Cu(110) (Fm-3m) on top of SnO<sub>2</sub>(110) (P4<sub>2</sub>/mnm), lattice match 2 by ML-r²SCAN+rVV10 (remark: this method failed a lab check) -> work of separation 1.7 J/m²
junction between In<sub>0.875</sub>Al<sub>0.125</sub>As<sub>0.4375</sub>Sb<sub>0.5625</sub> and InAs, strained to GaSb (001) by ML-HSE06 + SOC (remark: this method failed a lab check) -> hole barrier from the first layer into the second 0.5 eV
K3Na2AgSn3S9 [P1] by ML-r²SCAN+rVV10 -> hole mass 2.2 m_e
melt-quenched amorphous Sn<sub>0.79</sub>Si<sub>0.13</sub>Ge<sub>0.05</sub>W<sub>0.03</sub>O<sub>x</sub> by ML-r²SCAN (remark: a learned potential made the glass) -> static dielectric constant 13
LiDyS2 [R-3m] by ML-HSE06, on the structure from B3LYP -> electronic permittivity in HSE06 5.2
Cr<sub>3</sub>In<sub>2</sub>O<sub>12</sub> [Fddd] by ML-r²SCAN -> formation energy -1.8 eV/atom
Li in contact with AlGaN<sub>2</sub>(0001) by ML-r²SCAN -> interface energy 0.1 J/m²
AlIrTaLi [F-43m] by ML-r²SCAN, quasi-harmonic to first order -> mean linear thermal expansion at 300 K by r2SCAN 7 10⁻⁶/K
V<sub>2</sub>MnCoO<sub>7</sub> [P1] by ML-r²SCAN+U -> hole mass 6 m_e
Nb<sub>3</sub>Os in contact with AlN(0001) by ML-r²SCAN with HSE06 band edges (remark: this method failed a lab check) -> electron barrier 2.7 eV
ML GaSe on a PtTe<sub>2</sub> electrode by ML-r²SCAN+rVV10 -> unrelaxed work of separation 0.2 J/m²
ML Sb<sub>2</sub>Te<sub>3</sub> on a Zn(0001) electrode by ML-r²SCAN+rVV10 with HSE06 band edges (remark: this method failed a lab check) -> electron barrier -0.2 eV
Fe(110)/AlN(11−20) interface by ML-r²SCAN+rVV10 with HSE06 band edges -> electron barrier 2.8 eV
Bi<sub>2</sub>WO<sub>6</sub> [P-1] by ML-r²SCAN -> static dielectric constant 52
junction between InGaAs (In fraction 0.5625) and AlAsSb (Sb fraction 0.5), strained to In<sub>0.375</sub>Ga<sub>0.625</sub>Sb (001) by ML-HSE06 + SOC (remark: this method failed a lab check) -> electron barrier from the first layer into the second 1.0 eV
amorphous Si86La7K4Ba3 oxide by ML-r²SCAN+rVV10 (remark: a learned potential made the glass) -> Young's modulus 60 GPa